Estimates, from a fitted model

For each compound: ML-estimated band gap energy [electron volts]; ML-estimated incompressibility [GPa]
Sr3S4, 2.61 49.3
S3H2O10, 7.91 14.3
MgCu1.91Ag0.09SnSe4, 1.20 56
GaC0.05N0.95, 3.18 203
AlAgSnS4, 2.32 37.2
CoBr3, 1.76 14.9
Sr0.26La1.74RhO4, 1.56 145
KAu (#221), 1.78 20.8
Rb2LiTmCl6, 7.34 22.8
Ge3WO6, 2.42 50.0
NaB3P2Se10, 2.52 20.0
Rb5MnCd2Cl11, 4.34 23.2
Ag3AsSe4, 0.93 39.3
MgLaSe3Ag (#63), 2.16 52
BaMnO2, 2.55 83
Nb2Tl3AgS12, 1.47 28.4
Ba2As1.09Bi0.91S5, 1.71 34.8
Cs0.94Rb0.06Cl, 8.03 18.0
Eu3Sm4S9, 1.63 65
Pb0.94P0.06Te, 0.35 40.8
Li3TmO3, 6.20 99
PtS1.8O0.2, 0.94 53
YCd2I7, 3.16 14.7
CdIn0.2Al1.8Te4, 2.16 32.8
La5S4As4O4H2, 1.52 57
Sr0.94Ba0.06CrO4, 2.49 65
Cd0.18In0.82Te0.04As0.96, 0.42 59
Sb2PdO4 (#161), 1.66 39.3
Cu6PWS8 (#216), 1.89 70
YbTa2NO5, 2.52 204
I-42d NiNa2SnSe4, 1.13 29.6
K0.8Na0.2BiP2S6, 2.26 24.2